A fitted model's guesses for possibly hypothetical materials (not first-principles results):

Calculations on TaNbAg2S6 [No. 11] with ML-DFT-HSE06 yield an estimated electronic band gap of 0.44 eV.

Calculations on Al2VF6 [Cc] with ML-DFT-HSE06 yield an estimated electronic band gap of 2.85 eV.

With ML-DD-RSH-CAM with spin-orbit coupling, we obtain for C8H8BrNO4S [No. 2] an estimated electronic band gap of 5.96 eV.

Calculations on K2PuZr3O12 [R-3m] with ML-DFT-HSE06 yield an estimated electronic band gap of 2.56 eV.